Estimates for ideal, clean interfaces

{"compound": "CaHBr (001) with a RuS2 (100) overlayer", "method": "estimated r2SCAN+rVV10", "work of separation [J/m²]": 0.56}